Machine-learning estimates, not calculations

Task: estimate the estimated DFT-HSE06 result for substitutional yttrium on the hafnium site next to substitutional sodium on the hafnium site in HfO2 (Pca2_1, no. 29) (remark: shallow levels aren't counted).
Answer: (0/−1) thermodynamic transition level above the valence band edge 0.97 eV